Estimates from a network trained on simulations for known or invented materials (not first-principles results).

amorphous Si52Al42Ba6 oxynitride with 36% N | ML-r2SCAN with HSE06's shift (remark: a learned potential made the glass; this method failed a lab check) | refractive index (633 nm) 1.757
non-crystalline (B2O3)0.776(K2O)0.093(SiO2)0.131 | ML-r2SCAN with HSE06's shift (remark: a learned potential made the glass; this method failed a lab check) | refractive index (633 nm) 1.476
amorphous S oxynitride with 38% N | ML-r2SCAN with HSE06's shift (remark: a learned potential made the glass; this method failed a lab check) | refractive index (633 nm) 1.818
Nb10.7Ta9.4Te7.6Ga2.7O69.6 glass | ML-r2SCAN with HSE06's shift (remark: a learned potential made the glass; this method failed a lab check) | refractive index (633 nm) 2.110
Zn18.2Sn15.3Mg8.9O57.6 glass | ML-r2SCAN with HSE06's shift (remark: a learned potential made the glass; this method failed a lab check) | refractive index (633 nm) 1.997
Ba38.2Hf7.8O53.9 glass | ML-r2SCAN with HSE06's shift (remark: a learned potential made the glass; this method failed a lab check) | refractive index (633 nm) 1.960
amorphous Si38H62 at 2.182 g/cm³ | ML-r2SCAN with HSE06's shift (remark: a learned potential made the glass; this method failed a lab check) | refractive index (633 nm) 2.89
Sn23.5Zn6Mg4.1In3.7O62.7 glass | ML-r2SCAN with HSE06's shift (remark: a learned potential made the glass; this method failed a lab check) | refractive index (633 nm) 2.048
Ti33.4Al2.5O51.3N12.8 glass | ML-r2SCAN with HSE06's shift (remark: a learned potential made the glass; this method failed a lab check) | refractive index (633 nm) 2.576
Hf13.5Ta11Nb3.8La3.1O68.6 glass | ML-r2SCAN with HSE06's shift (remark: a learned potential made the glass; this method failed a lab check) | refractive index (633 nm) 2.103
Zn33.8W5.6Ga3.9O56.6 glass | ML-r2SCAN with HSE06's shift (remark: a learned potential made the glass; this method failed a lab check) | refractive index (633 nm) 2.021
La36.1Y5.9O48.2N9.9 glass | ML-r2SCAN with HSE06's shift (remark: a learned potential made the glass; this method failed a lab check) | refractive index (633 nm) 2.223